Output of a DFT surrogate for possibly hypothetical materials.

ML-r2SCAN+U and PBEsol+U gives Ca3TiMo2O9 in C2 an electronic polarizability αe of 31.1 Å³ per formula unit.
ML-HSE06 hybrid DFT gives orthorhombic zinc lanthanum oxide (ZnLa2O4) in Pnma an electronic polarizability αe of 13.2 Å³ per formula unit.
ML-r2SCAN+U and HSE06 gives rhombohedral calcium nickel aluminum oxide (CaNiAl4O8) in R3m an electronic polarizability αe of 14.0 Å³ per formula unit.
ML-HSE06 hybrid DFT predicts that triclinic silver indium vanadium oxide (AgInV2O7) in P-1 has an electronic polarizability αe of 17.9 Å³ per formula unit.